Au1 La1 Mn1 Si2 (I4̄m2)
functional: ML-DFT-r2SCAN
magnetization: 0.513 T